Surrogate-model predictions

{"formula": "tetragonal Ti5Se4(100) deposited on spinel ZnAl2S4(110)", "xc": "ML-predicted r2SCAN+rVV10", "remark": "this method failed a lab check: work of separation", "work of separation [J/m²]": 0.61}
{"formula": "P-43m Cu3TaTe4(110) on P4mm BaTiO3(100)", "xc": "ML-predicted r2SCAN+rVV10", "work of separation [J/m²]": 0.49}
{"formula": "P-3m1 SrMg2As2(0001) on Fm-3m PbTe(111)", "xc": "ML-predicted r2SCAN+rVV10", "work of separation [J/m²]": 0.78}
{"formula": "cubic LaCd(110) deposited on fcc Pd(110)", "xc": "ML-predicted r2SCAN+rVV10", "work of separation [J/m²]": 4.27}
{"formula": "orthorhombic GeS(100) deposited on cubic LaN(100)", "xc": "ML-predicted r2SCAN+rVV10", "work of separation [J/m²]": 0.94}
{"formula": "Fm-3m Ca(110) on Fm-3m Ir(100)", "xc": "ML-predicted r2SCAN+rVV10", "work of separation [J/m²]": 3.7}
{"formula": "tetragonal Ta2Se(001) deposited on antiperovskite Na3OCl(100)", "xc": "ML-predicted r2SCAN+rVV10", "remark": "this method failed a lab check: work of separation", "work of separation [J/m²]": 0.45}
{"formula": "Fm-3m CoSi2(110) on Pm-3m YbHg(100)", "xc": "ML-predicted r2SCAN+rVV10", "work of separation [J/m²]": 2.94}
{"formula": "Cmcm ZrSi(111) on Fm-3m Cu(111)", "xc": "ML-predicted r2SCAN+rVV10", "work of separation [J/m²]": 2.8}
{"formula": "Ta(110) deposited on B-ended ScB2(11−21)", "xc": "ML-predicted r2SCAN+rVV10", "remark": "this method has passed no lab check, and failed one on pairs that react", "work of separation [J/m²]": 5.24}
{"formula": "hexagonal TaB2(10-11) deposited on hexagonal Ta2AlC(0001)", "xc": "ML-predicted r2SCAN+rVV10", "work of separation [J/m²]": 4.89}
{"formula": "tetragonal Ir3Si(001) deposited on orthorhombic Pt3Ge2(101)", "xc": "ML-predicted r2SCAN+rVV10", "work of separation [J/m²]": 3.39}
{"formula": "cubic PrB6(111) deposited on cubic LaMg(110)", "xc": "ML-predicted r2SCAN+rVV10", "work of separation [J/m²]": 1.93}
{"formula": "P6/mmm CoSn(20-21) on Pna21 MgSiN2(100)", "xc": "ML-predicted r2SCAN+rVV10", "remark": "this method failed a lab check: work of separation", "work of separation [J/m²]": 1.44}
{"formula": "hexagonal WB2(0001) deposited on monoclinic Te2O5(100)", "xc": "ML-predicted r2SCAN+rVV10", "remark": "this method failed a lab check: work of separation", "work of separation [J/m²]": 4.02}
{"formula": "bcc Mo(100) deposited on orthorhombic TlI(010)", "xc": "ML-predicted r2SCAN+rVV10", "remark": "this method failed a lab check: work of separation", "work of separation [J/m²]": 1.38}
{"formula": "cubic Ag2O(110) deposited on monoclinic As2S3(010)", "xc": "ML-predicted r2SCAN+rVV10", "work of separation [J/m²]": 0.92}
{"formula": "P21/c Pt5Se4(001) on F-43m ScPtSb(110)", "xc": "ML-predicted r2SCAN+rVV10", "remark": "this method failed a lab check: work of separation", "work of separation [J/m²]": 1.8}
{"formula": "hexagonal CuS(0001) deposited on cubic BaF2(111)", "xc": "ML-predicted r2SCAN+rVV10", "remark": "this method failed a lab check: work of separation", "work of separation [J/m²]": 0.46}
{"formula": "monoclinic YTaO4(001) deposited on cubic AlAs(110)", "xc": "ML-predicted r2SCAN+rVV10", "work of separation [J/m²]": 1.25}
{"formula": "cubic LaS(100) deposited on monoclinic HfTe3(001)", "xc": "ML-predicted r2SCAN+rVV10", "work of separation [J/m²]": 1.42}
{"formula": "cubic La(110) deposited on orthorhombic W2C(010)", "xc": "ML-predicted r2SCAN+rVV10", "work of separation [J/m²]": 3.91}
{"formula": "Pnnm NiSb2(010) on I41/a SrWO4(101)", "xc": "ML-predicted r2SCAN+rVV10", "remark": "this method failed a lab check: work of separation", "work of separation [J/m²]": 0.39}
{"formula": "cubic Ir(110) deposited on hexagonal Nb2GaC(0001)", "xc": "ML-predicted r2SCAN+rVV10", "work of separation [J/m²]": 6.49}
{"formula": "rhombohedral Ni3S2(01-12) deposited on rock-salt ThSe(100)", "xc": "ML-predicted r2SCAN+rVV10", "work of separation [J/m²]": 2.42}
{"formula": "hexagonal Zr(10-10) deposited on C15 LuIr2(110)", "xc": "ML-predicted r2SCAN+rVV10", "work of separation [J/m²]": 4.78}
{"formula": "Nb(110) deposited on YF3(111)", "xc": "ML-predicted r2SCAN+rVV10", "remark": "this method failed a lab check: a work of adhesion's change between two substrates", "work of separation [J/m²]": 0.95}
{"formula": "hexagonal LiPd(10-11) deposited on C15 NdPt2(110)", "xc": "ML-predicted r2SCAN+rVV10", "work of separation [J/m²]": 2.55}
{"formula": "cubic BaMoO3(110) deposited on tetragonal Ti5Se4(100)", "xc": "ML-predicted r2SCAN+rVV10", "work of separation [J/m²]": 1.23}
{"formula": "cubic PbS(100) deposited on cubic AgCl(100)", "xc": "ML-predicted r2SCAN+rVV10", "work of separation [J/m²]": 0.56}
{"formula": "orthorhombic Zn2SnO4(100) [spinel (110)] deposited on orthorhombic BaAu2P4(001)", "xc": "ML-predicted r2SCAN+rVV10", "work of separation [J/m²]": 1.5}
{"formula": "hexagonal Co(10-10) deposited on α-BaCu2S2(100)", "xc": "ML-predicted r2SCAN+rVV10", "remark": "this method failed a lab check: work of separation", "work of separation [J/m²]": 2.4}